However they are worded, all statements below give machine-learned estimates of the named method's results, not calculations or measurements. Some random noise has been added.

Modelling 3C-SiC with Cu at an interstitial site sitting right next to substitutional O on the C site with ML-estimated HSE06, one finds that the binding energy (energy released when two neutral defects form a neutral pair) is 1.08 eV.
The ML-estimated r2SCAN prediction for the segregation energy (energy change on moving the dopant from inside the semiconductor to its most stable interface site) of one S atom in an interstitial position at the WC (WC type)/Si(111) interface (remark: an idealized interface) is -1.60 eV.
In ML-estimated HSE06, the pair binding energy associated with the Ta interstitial next to Al substituting for Si in silicon (remark: all defects neutral) is 1.4 eV.
Using ML-estimated r2SCAN+rVV10, we find that the relaxed work of separation (cost per unit area of detaching the film, with the impurity on the more favourable face) for the W(110)/CuAl2-type Ta2B(101) interface after the addition of H at a dose of 4.6e14 cm^-2 (remark: this method has passed no lab check, and failed one on pairs that react) is about 4.3 J/m2.
Going by ML-estimated HSE06, the interstitial binding energy (relative to the existing neutral cluster and a distant neutral interstitial, positive if bound) for a vacancy with four Ge on neighbouring lattice sites in Si (Fd-3m) with interstitial Ta attached should be about 2.49 eV.
Using ML-estimated HSE06, we find that the neutral complex binding energy for the Zr_i defect with the Sb-on-P substitution as its nearest neighbour in GaP (F-43m) is about 0.4 eV.
With exchange and correlation described by ML-estimated r2SCAN, the interface segregation energy (lowest-energy interface site minus semiconductor bulk site) for the Se-on-Ge substitution where alpha-FeSi2 (tetragonal) meets Ge(001) (remark: an idealized interface) is -2.45 eV.
[ML-estimated HSE06] The neutral binding energy (referenced to the two isolated neutral defects, positive if pairing is favoured) for the first-neighbour pair formed by Co at an interstitial site and the W_i defect in bixbyite Y2O3 is 2.0 eV.
The table lists the ML-estimated r2SCAN segregation energy (negative when the best interface site is more stable than a site inside the semiconductor) for Be on the Si sublattice at the interface that Si(110) forms with ZrH (relaxed from COD 1540981) (remark: an idealized interface) as -2.01 eV.
With exchange and correlation described by ML-estimated HSE06, the pair binding energy (energy of the isolated neutral defects minus that of the neutral pair) for the first-neighbour pair formed by the Ga_Ge substitutional defect and interstitial Al in SiGe is 1.7 eV.
This section concerns Ta at an interstitial site directly beside the B-on-Si substitution in SiGe, ordered as zinc blende (the real alloy is random), whose pair stabilization energy (energy saved by combining two neutral defects into a neutral complex) in ML-estimated HSE06 is about 1.91 eV.
The ML-estimated r2SCAN result for the interfacial work of separation of the Sr(111)/N-ended ε-Fe2N-type Ta2N(-12-11) interface after the addition of B at 5.9 atoms per nm² (remark: not checked against measurements) is 2.1 J/m².
ML-estimated r2SCAN puts the work of separation for the Ag(111)/B-type pentoxide-type Ta2O5(100) interface with an amount of O equivalent to 0.67 ML (remark: not checked against measurements) at 0.36 J/m².
For the dopant segregation energy (best interface site relative to the semiconductor interior, negative if the interface is preferred) for the Se-on-Si substitution at the interface of Mo on SiGe(110) (remark: an idealized interface), the ML-estimated r2SCAN value is -2.42 eV.
ML-estimated r2SCAN+rVV10 puts the relaxed work of separation for an overlayer of Au(001) on FeSi-type CoSi(110) with O at 0.80 monolayer coverage at the buried interface (remark: this method has passed no lab check, and failed one on pairs that react) at about 0.6 J/m².
For the segregation energy (final minus initial energy as the dopant leaves the semiconductor interior for the best interface site) for the Ni interstitial at the junction of Sn and Si(001) (remark: an idealized interface), the ML-estimated r2SCAN value is about -0.7 eV.
